* P6/mmm LaGa2(0001) on I-42d AgInS2(101), fit 2: ML-r²SCAN+rVV10 with HSE06 band edges (remark: this method failed a lab check) electron barrier -0.1 eV
* UCe2S5 (#62), Ce_{U} defect: ML-r²SCAN+rVV10 with HSE06 band edges (remark: further charges may be stable) transition level above valence band (+1/0) 0.4 eV
* KxAg1−xTaO3 (x = 0.5)/CaSnO3 heterostructure on a (001) SrTiO3 substrate: an ML model of a dielectric-dependent hybrid+SOC (remark: this method failed a lab check) electron barrier from the first layer into the second 0.7 eV
* TiScZr2N4 (Imma), (031) surface: ML-r2SCAN surface energy 1.6 J/m2
* C12H8Br2O (#37): ML-r²SCAN+rVV10 hole mass 6 m_e
* Sn3U4Ba8O24 (#139): ML-r2SCAN hole mass 21 m_e
* C15H14N2O3 (C2/c), (10-1) surface: ML-r²SCAN+rVV10 surface energy 0.1 J/m2
* V2Se3 (#11): ML-r²SCAN+rVV10 shear modulus 41 GPa
* Bi3SnTi2Sc9O24 (#2), (11-2) facet: ML-r²SCAN+rVV10 ionization potential 6.2 eV
* Pd2CsSe3 (#164), V_{Cs}^{0} defect, Cs-rich: ML-r2SCAN formation energy 3.4 eV
* BaHfxGe1−xO3 (x = 0.5)/KNbO3 heterostructure on a (001) Ba0.5Pb0.5ZrO3 substrate: an ML model of a dielectric-dependent hybrid+SOC (remark: this method failed a lab check) hole barrier from the first layer into the second -0.5 eV
* single-layer BiOI supported on NbC(100): ML-r²SCAN+rVV10 unrelaxed work of separation 0.5 J/m²
* Zr0.9B0.1O1.95/single-layer MoSe2 interface: ML-r²SCAN with hybrid band edges (remark: a learned potential made the glass; this method failed a lab check) electron barrier 1.4 eV
* cubic CaF2(110)/C-type Lu2O3(110) stack: ML-r²SCAN+rVV10 with HSE06 band edges valence offset (film less substrate) -3.1 eV
* PtSrTeO6 (#149): ML-r2SCAN (remark: without LO-TO splitting) highest zone-center phonon 674 cm-1
* AuCu7 (#47), (001) facet: an ML model of the study of adsorption in HSE06 (starting from r²SCAN's structures) adsorption energy of S by HSE06 -1.5 eV
* tetragonal K2MgH4(001) deposited on tetragonal InGaSb2(100) [zincblende (110)]: ML-r²SCAN+rVV10 (remark: this method failed a lab check) work of separation 0.2 J/m²
* WS2 (P63/mmc), F on S's site: ML-DD-RSH-CAM (remark: further charges may be stable) transition level above valence band (0/-1) 1.4 eV
* V16PTe15 (#8): ML-r2SCAN formation energy -0.6 eV/atom
* Ho4Al6Si7Pb3O32 (#15): ML-r2SCAN bulk modulus 134 GPa
* BaAsSe3 (#14), O_{Se} defect, in the growth that favours it most: ML-r²SCAN+rVV10 with HSE06 band edges (remark: further charges may be stable) formation energy with Fermi level in mid gap 0.6 eV
* As16S4Se80 glass: ML-r²SCAN+rVV10 (remark: a learned potential made the glass) Young's modulus 12 GPa
* Ge0.39Ga0.38Ti0.23O1.81 glass: ML-r2SCAN (remark: a learned potential made the glass) static dielectric constant 11
* Mo5Sc (#12), (001) facet: ML-r2SCAN surface energy 2.5 J/m2